Machine-learning estimates, not calculations

ML-predicted r²SCAN+rVV10 run on sinoite-structured Si2N2O(010)/Li(110) interface (remark: this method failed its lab check) finished: work of separation W_sep = 2.52 J m-2
ML-predicted r²SCAN+rVV10 run on tetragonal HfSiS(001)/L12 Ni3Si(110) junction finished: work of separation W_sep = 2.26 J m-2
ML-predicted r²SCAN+rVV10 run on Pmc21 ScAlN2(100) [wurtzite (11-20)] on P-3m1 TiS2(0001) finished: work of separation W_sep = 0.95 J m-2
ML-predicted r²SCAN+rVV10 run on hexagonal NiSb(0001)/monoclinic PbTi3O7(001) junction (remark: this method failed a lab check: work of separation) finished: work of separation W_sep = 1.82 J m-2